At the ML-r2SCAN+rVV10 with HSE06 band edges level, a film of SmRh (110) [Pm-3m] on PrOCl (001) [P4/nmm] (remark: this method failed a lab check; 4f levels left out) shows an n-type barrier height of 1.3 eV.

According to ML-r2SCAN+rVV10 with HSE06 band edges, a film of YSe (100) [Fm-3m] on YOF (0001) [R-3m] (remark: this method failed a lab check) has an n-type barrier height of 1.0 eV.

According to ML-r2SCAN+rVV10 with HSE06 band edges, a film of Ni (110) [Fm-3m] on SnO₂ (100) [P4₂/mnm], coincidence cell 2 (remark: this method failed a lab check) has an n-type barrier height of -0.1 eV.

At the ML-r2SCAN+rVV10 with HSE06 band edges level, Pm-3m PrHg(111) on F-43m BeTe(110) (remark: this method failed a lab check; 4f levels left out) shows an n-type barrier height of 1.1 eV.

At the ML-r2SCAN+rVV10 with HSE06 band edges level, P4/mmm Ba2Ta5O9(001) on R-3m CuAlO2(01-12) (remark: this method failed a lab check) shows an n-type barrier height of 1.3 eV.

According to ML-r2SCAN+rVV10 with HSE06 band edges, a film of PtCoO₂ (0001) [R-3m] on YF₃ (010) [Pnma] (remark: this method failed a lab check) has an n-type barrier height of 4.0 eV.

According to ML-r2SCAN+rVV10 with HSE06 band edges, a film of TaSb₂ (001) [C2/m] on CdSe (110) [F-43m] (remark: this method failed a lab check) has an n-type barrier height of -0.1 eV.

According to ML-r2SCAN+rVV10 with HSE06 band edges, a film of IrSi (101) [Pnma] on Cu₂CdSnTe₄ (001) [I-42m] (remark: this method failed a lab check) has an n-type barrier height of 0.1 eV.

At the ML-r2SCAN+rVV10 with HSE06 band edges level, a film of ErAs (100) [Fm-3m] on Bi₂Se₃ (0001) [R-3m] (remark: this method failed a lab check; 4f levels left out) shows an n-type barrier height of -0.9 eV.

At the ML-r2SCAN+rVV10 with HSE06 band edges level, Pm-3m MgAg(100) on R-3c Al2O3(0001) (remark: this method failed a lab check) shows an n-type barrier height of 3.0 eV.

At the ML-r2SCAN+rVV10 with HSE06 band edges level, a film of Sb₂Te (0001) [P-3m1] on ZnSb₂O₆ (100) [P4₂/mnm] (remark: this method failed a lab check) shows an n-type barrier height of -0.3 eV.

According to ML-r2SCAN+rVV10 with HSE06 band edges, a film of Cu (111) [Fm-3m] on BaS (100) [Fm-3m] (remark: this method failed a lab check) has an n-type barrier height of 0.6 eV.

According to ML-r2SCAN+rVV10 with HSE06 band edges, a film of Ru₇B₃ (0001) [P6₃mc] on Ca₃PN (110) [Pm-3m] (remark: this method failed a lab check) has an n-type barrier height of 1.1 eV.

At the ML-r2SCAN+rVV10 with HSE06 band edges level, Cmcm YSi(111) on P-3m1 HfS2(0001) (remark: this method failed a lab check) shows an n-type barrier height of 0.2 eV.

At the ML-r2SCAN+rVV10 with HSE06 band edges level, a film of TaN (100) [Fm-3m] on KInTe₂ (100) [I4/mcm] (remark: this method failed a lab check) shows an n-type barrier height of 0.1 eV.

According to ML-r2SCAN+rVV10 with HSE06 band edges, a film of YGe₃ (010) [Cmcm] on CaSe (100) [Fm-3m] (remark: this method failed a lab check) has an n-type barrier height of 0.4 eV.

At the ML-r2SCAN+rVV10 with HSE06 band edges level, a film of Co (0001) [P6₃/mmc] on SiO₂ (100) [I-42d] (remark: this method failed a lab check) shows an n-type barrier height of 3.3 eV.

At the ML-r2SCAN+rVV10 with HSE06 band edges level, a film of ScRh₃ (110) [Pm-3m] on SrO (100) [Fm-3m] (remark: this method failed a lab check) shows an n-type barrier height of 1.6 eV.

According to ML-r2SCAN+rVV10 with HSE06 band edges, a film of Al (100) [Fm-3m] on Mg₂Sn (110) [Fm-3m] (remark: this method failed a lab check) has an n-type barrier height of 0.0 eV.

According to ML-r2SCAN+rVV10 with HSE06 band edges, Fm-3m YB12(111) on Cm AlGa3N4(010) [wurtzite (11-20)] (remark: this method failed a lab check) has an n-type barrier height of 1.1 eV.

At the ML-r2SCAN+rVV10 with HSE06 band edges level, a film of YSi₂ (001) [I4₁/amd] on Al₂O₃ (100) [C2/m] (remark: this method failed a lab check) shows an n-type barrier height of 2.8 eV.

According to ML-r2SCAN+rVV10 with HSE06 band edges, a film of Cr₃C₂ (100) [Pnma] on Ge₂As₂Te₅ (0001) [P-3m1] (remark: this method failed a lab check) has an n-type barrier height of 0.0 eV.

According to ML-r2SCAN+rVV10 with HSE06 band edges, a film of Pd₇Se₄ (100) [P2₁2₁2] on KF (100) [Fm-3m], coincidence cell 2 (remark: this method failed a lab check) has an n-type barrier height of 3.8 eV.

At the ML-r2SCAN+rVV10 with HSE06 band edges level, Fm-3m NiSi2(110) on P42/mnm MgSb2O6(001), fit 2 (remark: this method failed a lab check) shows an n-type barrier height of 0.4 eV.